Estimates from a network trained on simulations for materials that may not exist (not first-principles results).

[ML-HSE] MoTe62As (R3m, no. 160): estimated VBM–CBM gap = 0.47 eV
[ML-HSE] Cs3Na2Al3TiF18 (R3m, no. 160): estimated VBM–CBM gap = 6.88 eV
[ML-HSE] NP2 (C2/m, no. 12): estimated VBM–CBM gap = 0.86 eV
[ML-HSE] Li2Hf6Os5Cu2Sb6 (C2, no. 5): estimated VBM–CBM gap = 0.95 eV
[ML-HSE] V9Ge8O23F4 (P-1, no. 2): estimated VBM–CBM gap = 1.83 eV
[ML-HSE] Hf12CrO20 (I41md): estimated VBM–CBM gap = 0.91 eV
[ML-HSE] Y2InB2RhO9 (P6322, no. 182): estimated VBM–CBM gap = 4.02 eV
[ML-HSE] Li4PuS4 (C2/m, no. 12): estimated VBM–CBM gap = 1.79 eV
[ML-HSE] Ca4FeMoN6 (P-1, no. 2): estimated VBM–CBM gap = 1.68 eV
[ML-GW (G₀W₀@HSE06)] SrZn4As2Rh2Se5 (Cmcm, no. 63): estimated VBM–CBM gap = 0.81 eV
[ML-HSE] Sr3Nb2Sn2O10 (R3m, no. 160): estimated VBM–CBM gap = 2.24 eV
[ML-evGW0] Ba2SrTe3 (Imm2, no. 44): estimated VBM–CBM gap = 3.24 eV
[ML-HSE] Ti3Si5 (Fdd2, no. 43): estimated VBM–CBM gap = 0.00 eV
[ML-HSE06 with spin-orbit coupling] Zr2ScSb3 (P-4m2, no. 115): estimated VBM–CBM gap = 0.00 eV
[ML-HSE] U2Sn12TeO21 (P2, no. 3): estimated VBM–CBM gap = 1.96 eV
[ML-HSE] BaPrAlO4 (P212121, no. 19) (remark: 4f levels left out): estimated VBM–CBM gap = 5.91 eV
[ML-HSE] TbTiP (P4/nmm, no. 129) (remark: 4f levels left out): estimated VBM–CBM gap = 0.00 eV
[ML-HSE] Lu31MoAs16S32 (Pm): estimated VBM–CBM gap = 0.89 eV
[ML-HSE] Sr2YAsSe5 (Cmc21, no. 36): estimated VBM–CBM gap = 1.46 eV
[ML-G0W0 with spin-orbit coupling] CsRbGe2I6 (P-1, no. 2): estimated VBM–CBM gap = 2.21 eV
[ML-HSE] Sr2NiCr2O8·2H2O (P-1, no. 2): estimated VBM–CBM gap = 3.08 eV
[ML-HSE] Ag3ScS3 (R3c): estimated VBM–CBM gap = 1.91 eV
[ML-HSE] Al3ZnGa4AgS12 (P2/c, no. 13): estimated VBM–CBM gap = 2.90 eV
[ML-HSE] Mg3SnTe4 (I-42m, no. 121): estimated VBM–CBM gap = 1.53 eV
[ML-HSE] tricadmium silicate (P42/mcm, no. 132): estimated VBM–CBM gap = 2.33 eV
[ML-HSE] PbVF5 (I4/m, no. 87): estimated VBM–CBM gap = 3.52 eV
[ML-HSE] Ru2SbAs (P-4m2, no. 115): estimated VBM–CBM gap = 0.00 eV
[ML-HSE06+D3] ZnBeGe2N4 (I-4): estimated VBM–CBM gap = 3.94 eV
[ML-HSE] Ba3Au2Sn2 (C2/m, no. 12): estimated VBM–CBM gap = 0.00 eV
[ML-GW (G₀W₀@r2SCAN)] MgGaON (Pca21, no. 29): estimated VBM–CBM gap = 4.21 eV
[ML-HSE] Ga5P3Se3 (Pmm2, no. 25): estimated VBM–CBM gap = 1.50 eV
[ML-HSE] TiSn11N16 (Pm): estimated VBM–CBM gap = 1.90 eV